Estimated by a model fitted to DFT

crystal	space group	system	functional	energy released by the reaction Ga_In(0) + Na_i(+1) → Ga_In–Na_i(+1) [eV]
bixbyite In2O3	Ia-3	Ga_In-Na_i complex	surrogate HSE06	0.23